Approximate values: calculated results with some random noise added.

The approximate DFT (r2SCAN) value of the valence band offset of In₀.₅Ga₀.₅As with respect to InP for the interface of In0.5Ga0.5As on InP(001) is 0.34 eV.
The Eb (neutral pair from neutral constituents, positive if bound) obtained with approximate hybrid DFT (HSE06) for V_Zr-Ta_Hf in ordered Hf₀.₅Zr₀.₅O₂ (Pc, No. 7, long-range-ordered alloy) (remark: the host may rearrange around Ta_Hf–v_Zr(0); Ta_Hf–v_Zr can rearrange into a lower defect; v_Zr(0) can rearrange into a lower defect; the host may rearrange around v_Zr(0); v_Zr can rearrange into a lower defect) is about 3.91 eV.
The entry for C_N-C_N in sinoite (Si₂N₂O) records the approximate DFT (r2SCAN) (0/2+) thermodynamic transition level above the valence band edge as about -0.2 eV.
For Ge on Si's site next to Zn on Si's site in diamond cubic Si (Fd-3m), the approximate DFT (r2SCAN) Eb (Ge_Si (q = 0) + Zn_Si (q = -1) -> (Ge_Si-Zn_Si) (q = -1), positive if bound) is about 0.48 eV.
Using approximate hybrid DFT (HSE06), we find that the E_seg (relative to bulk AlAs) for Zn in place of Al or Ga at the interface of AlAs on GaAs(001) (1.56×10¹⁴ per cm²) is about -0.22 eV.
For C for Si in plane 4 (site 2, with 2 Ge and 2 Si as neighbours) at a contact of amorphous Ti0.62(Si,Ge)0.38 on Si0.5Ge0.5, sample 1, the approximate r²SCAN (VASP, relaxed) ΔE_seg (bulk reference) is 0.06 eV.
At the approximate DFT (r2SCAN) level, the solute segregation energy ΔE_seg referenced to a bulk-like site in Si for F as an interstitial at the interface of Si0.75Ge0.25 on Si(001) (1.69×10¹⁴ per cm²) (remark: the alloy is an ordered stand-in) is -0.10 eV.
Approximate DFT (r2SCAN) | vacancy-assisted diffusion of substitutional Ti on La sites in hexagonal La₂O₃ (doubly negative) | barrier to migration along the (0 0 1) plane | 2.3 eV
In the case of C_O-C_O in monoclinic Ga₂O₃ (remark: C_O–C_O(+4) may not be converged; the host may rearrange around C_O–C_O(+4)), the metastable (4+/5+) thermodynamic transition level above the valence band edge from approximate hybrid DFT (HSE06) is about 0.35 eV.
